Machine-learning estimates, not calculations

estimated r2SCAN+rVV10 predicts that ZrSi₂(010) (Cmcm) on CuAl(001) (C2/m) has a work of separation of 3.1 J/m².

estimated r2SCAN+rVV10 gives HfW₂(111) (Fd-3m) on Fe(111) (Im-3m) a work of separation of 4.68 J/m².

estimated r2SCAN+rVV10 gives CoGa(110) (Pm-3m) on CuAlTe₂(103) (I-42d) (remark: this method failed a lab check: work of separation) a work of separation of 1.24 J/m².

estimated r2SCAN+rVV10 predicts that Cu₃Sn(100) (Pmmn) on MoC(10-10) (P-6m2) has a work of separation of 3.06 J/m².

estimated r2SCAN+rVV10 predicts that NbN(10-11) (P-6m2) on SrPd₂(110) (Fd-3m) has a work of separation of 2.89 J/m².

estimated r2SCAN+rVV10 predicts that MgCu₂(111) (Fd-3m) on Ta₂AlC(0001) (P6₃/mmc) has a work of separation of 4.31 J/m².

estimated r2SCAN+rVV10 predicts that Y₃Ge₄(001) (Cmcm) on KErTe₂(0001) (R-3m) (remark: this method failed a lab check: work of separation) has a work of separation of 0.4 J/m².

estimated r2SCAN+rVV10 predicts that CuAu₃(111) (Pm-3m) on Pt₂B(0001) (P6₃/mmc) has a work of separation of 3.47 J/m².

estimated r2SCAN+rVV10 predicts that P63mc PbI2(0001) [4H polytype] on P2/c LuTaO4(010) has a work of separation of 0.26 J/m².

estimated r2SCAN+rVV10 gives Fm-3m ZrB12(111) on P-31m SrSb2O6(11-20) (remark: this method failed a lab check: work of separation) a work of separation of 3.21 J/m².

estimated r2SCAN+rVV10 gives Ti(0001) (P6₃/mmc) on Ru₅Si₃(100) (Pbam) a work of separation of 5.61 J/m².

estimated r2SCAN+rVV10 predicts that LaCd(100) (Pm-3m) on GaF₃(01-12) (R-3c) (remark: this method failed a lab check: work of separation) has a work of separation of 2.83 J/m².

estimated r2SCAN+rVV10 gives P-6m2 MoP(10-10) on P4/mcc NbTe4(111) a work of separation of 0.91 J/m².

estimated r2SCAN+rVV10 gives WC(10-10) (P-6m2) on HfB₂(11-20) (P6/mmm) a work of separation of 4.38 J/m².

estimated r2SCAN+rVV10 predicts that CuGaS₂(110) (I-42d) on LaYO₃(100) (Pnma) has a work of separation of 1.06 J/m².

estimated r2SCAN+rVV10 predicts that Au(100) (Fm-3m) on RbNdO₂(10-14) (R-3m) (remark: this method failed a lab check: work of separation) has a work of separation of 0.94 J/m².

estimated r2SCAN+rVV10 predicts that Na(100) (Im-3m) on HfW₂(100) (Fd-3m) has a work of separation of 1.62 J/m².

estimated r2SCAN+rVV10 gives PtS(001) (P4₂/mmc) on LiI(100) (Fm-3m) a work of separation of 0.22 J/m².

estimated r2SCAN+rVV10 predicts that P21/c MoO2(10-1) on P42/mnm CoF2(101) (remark: this method failed a lab check: work of separation) has a work of separation of 2.27 J/m².

estimated r2SCAN+rVV10 gives CoF₂(110) (P4₂/mnm) on SnSe₂(0001) (P-3m1) a work of separation of 0.26 J/m².

estimated r2SCAN+rVV10 predicts that MnF₂(110) (P4₂/mnm) on Ag₃PS₄(100) (Pmn2₁) has a work of separation of 0.49 J/m².

estimated r2SCAN+rVV10 predicts that NiSi(001) (Pnma) on GaN(10-10) (P6₃mc) (remark: this method failed a lab check: work of separation) has a work of separation of 3.52 J/m².

estimated r2SCAN+rVV10 predicts that R-3c LaAlO3(11-20) on Fm-3m KCl(110) has a work of separation of 0.54 J/m².

estimated r2SCAN+rVV10 predicts that NbPd₃(101) (I4/mmm) on CaI₂(0001) (P-3m1) (remark: this method failed a lab check: work of separation) has a work of separation of 0.59 J/m².